Estimates, from a fitted model

Columns: ML-estimated ΔH_f [eV per atom]; ML-estimated Debye characteristic temperature [K]; ML-estimated thermal conductivity [W/(m K)]
Zn3BN3 is -0.43 430 6.9
Si2P2Se is -0.44 350 8.4
Ir4Ga is -0.18 320 21.3
ytterbium dioxide (YbO2) is -3.15 400 5.8
GdSb2 is -0.86 210 8.0
NbMnN4 is -0.46 540 10.3
dipotassium tetrasulfide (KS2) is -0.80 210 1.28
PdTl3 is -0.15 130 21.9
InSi2Pt is -0.36 290 23.8
Al2KP3S11 is -0.77 230 1.62
VH3 is -0.06 700 25.8
ZnLa2S4 is -2.04 280 1.38
Ni2AlNd2 is -0.43 250 12.7
phosphorus(V) sulfide (P2S5) is -0.24 210 3.58
NaSi3Br12Cl is -1.11 130 0.53
ordered NaI0.25Cl0.75O3 is -0.78 300 1.13
rubidium dibromoiodate (RbIBr2) is -1.12 110 0.500
Zr3Si4W2 is -0.76 450 10.6
Sn6Fe6Gd is -0.17 330 7.9
HgAgIO [Pna2_1, no. 33] is -0.40 110 0.469
Y0.2In0.8As is -0.50 240 2.72
Eu0.8Ni0.2O0.96 is -2.85 340 2.26
PtFe5 is -0.07 360 43.1
MoH6 is 0.20 370 9.5
Cs2Ti0.14Sn0.86I6 [Fm-3m] is -1.08 97 0.372
CuPS2 is -0.29 330 2.02
Cs2LiFeCl6 is -1.85 190 0.98
B2N5P3 is -0.49 790 34.9
Rb2GeCl6 is -1.66 170 0.91
Ti2Ba3O7 is -3.36 370 1.55
AlCoO3 is -2.36 740 11.4
Co0.03Hg0.97Br2 is -0.59 100 0.498